Estimated by a model fitted to DFT

ML-predicted r²SCAN+rVV10 run on Pm-3m LaPb3(100) on I4/m Nb4N5(001) finished: work of separation = 1.96 J/m²
ML-predicted r²SCAN+rVV10 run on Ag (110) (Fm-3m) deposited on ScNiBi (100) (F-43m) (remark: this method failed a lab check: work of separation) finished: work of separation = 1.75 J/m²
ML-predicted r²SCAN+rVV10 run on TiAl(101) on MoB2(10−14) (rhombohedral MoB2 structure) (remark: this method has passed no lab check, and failed one on pairs that react) finished: work of separation = 3.83 J/m²
ML-predicted r²SCAN+rVV10 run on InVO4 (010) (Cmcm) deposited on MoS2 (0001) (P63/mmc) finished: work of separation = 0.28 J/m²
ML-predicted r²SCAN+rVV10 run on KMgH3 (110) (Pm-3m) deposited on NaTlO2 (10-14) (R-3m) finished: work of separation = 0.79 J/m²
ML-predicted r²SCAN+rVV10 run on Ba(110) on Ti2N(101) (anti-rutile structure) (remark: this method has passed no lab check, and failed one on pairs that react) finished: work of separation = 1.52 J/m²
ML-predicted r²SCAN+rVV10 run on MoSi2 (101) (I4/mmm) deposited on Ag (110) (Fm-3m) finished: work of separation = 2.5 J/m²
ML-predicted r²SCAN+rVV10 run on Pt (111) (Fm-3m) deposited on TbVO4 (100) (I41/amd) (remark: this method failed a lab check: work of separation) finished: work of separation = 0.94 J/m²
ML-predicted r²SCAN+rVV10 run on TiIr3 (111) (Pm-3m) deposited on SrF2 (111) (Fm-3m) (remark: this method failed a lab check: work of separation) finished: work of separation = 0.66 J/m²
ML-predicted r²SCAN+rVV10 run on Immm Nb3B4(001) on Pm-3m HoTl(110) finished: work of separation = 3.42 J/m²
ML-predicted r²SCAN+rVV10 run on ZrSiS (001) (P4/nmm) deposited on Ti (10-10) (P63/mmc) finished: work of separation = 2.69 J/m²
ML-predicted r²SCAN+rVV10 run on ZrTe3 (001) (P21/m) deposited on CaCl2 (110) (Pnnm) (remark: this method failed a lab check: work of separation) finished: work of separation = 0.21 J/m²
ML-predicted r²SCAN+rVV10 run on P63/mmc Be(0001) on Pm-3m KZnF3(110) (remark: this method failed a lab check: work of separation) finished: work of separation = 0.74 J/m²
ML-predicted r²SCAN+rVV10 run on SrWO4 (001) (I41/a) deposited on KN3 (001) (I4/mcm) finished: work of separation = 0.51 J/m²
ML-predicted r²SCAN+rVV10 run on Hf5Al3N (10-10) (P63/mcm) deposited on Co2MnSi (110) (Fm-3m) finished: work of separation = 3.87 J/m²
ML-predicted r²SCAN+rVV10 run on I-43d Cu15Si4(100) on Pm-3m TiTc(100) finished: work of separation = 4 J/m²
ML-predicted r²SCAN+rVV10 run on BaI2 (101) (Pnma) deposited on ScTaO4 (010) (P2/c) finished: work of separation = 0.63 J/m²
ML-predicted r²SCAN+rVV10 run on ε-TaN-structured TaN (10−11)–Ta (110) interface (remark: this method has passed no lab check, and failed one on pairs that react) finished: work of separation = 4.44 J/m²
ML-predicted r²SCAN+rVV10 run on ZrB2 (0001) (P6/mmm) deposited on PbF2 (111) (Fm-3m) (remark: this method failed a lab check: work of separation) finished: work of separation = 2.28 J/m²
ML-predicted r²SCAN+rVV10 run on P-3m1 Zr5Te6(11-20) on Fm-3m Cs2PbCl6(110) (remark: this method failed a lab check: work of separation) finished: work of separation = 1.47 J/m²
ML-predicted r²SCAN+rVV10 run on Im-3m Mo(110) on P-62m Yb3Si5(10-11) finished: work of separation = 3.43 J/m²
ML-predicted r²SCAN+rVV10 run on V (100) (Im-3m) deposited on CaO (100) (Fm-3m) (remark: this method failed a lab check: work of separation) finished: work of separation = 1.52 J/m²
ML-predicted r²SCAN+rVV10 run on ZrSi (210)–Pt (001) interface (remark: this method has passed no lab check, and failed one on pairs that react) finished: work of separation = 4.53 J/m²
ML-predicted r²SCAN+rVV10 run on P-421c Pd4S(110) on Pm-3m Ti3AlC(100) finished: work of separation = 4.62 J/m²